ML estimates for materials that may not exist:

At the ML-r²SCAN level, WNbCu4N8 (Pmma) shows a bulk modulus of 157 GPa.

According to ML-r²SCAN, ErSi in contact with CdS (10-10) has an interface energy of -1.25 J/m².